Machine-learning estimates, not calculations

diamond cubic Si (Fd-3m), Na at an interstitial site adjacent to interstitial Cu; ML-estimated HSE06; binding energy (positive if they attract) (Cu_i(+1) + Na_i(+1) → Cu_i–Na_i(+2)): -0.23 eV
rutile SnO2, nearest-neighbour configuration of the Ga-on-Sn substitution and one Cu atom in an interstitial position; ML-predicted HSE06; binding energy for Ga_Sn(-1) + Cu_i(+1) → Ga_Sn–Cu_i(0): 0.9 eV
zinc-blende ZnS, F on S's site next to F on S's site; surrogate HSE06; pair binding energy at total charge 0: 1.19 eV
wurtzite AlN, Mn-on-Al substitution directly beside one Fe atom in place of a host Al atom; ML-predicted HSE06; defect-pair binding energy for Fe_Al(0) + Mn_Al(+2) → Fe_Al–Mn_Al(+2): -0.01 eV
zinc-blende AlAs, Te on As's site next to interstitial Ni; ML-predicted HSE06; E_B (neutral): 0.09 eV
β-Ga2O3, As occupying one O site next to Li substituting for Ga; ML-estimated HSE06; binding energy of the complex formed via As_O(+1) + Li_Ga(-2) → As_O–Li_Ga(-1): 1.5 eV
tetragonal GeO2, F_O-Be_i complex; ML-predicted HSE06; binding energy of the pair in charge state +1: 0.19 eV
bixbyite In2O3 (Ia-3), Sr at a site normally held by In with one C atom in place of a host O atom as its nearest neighbour; estimated HSE06; binding energy, neutral complex from neutral partners: 3.08 eV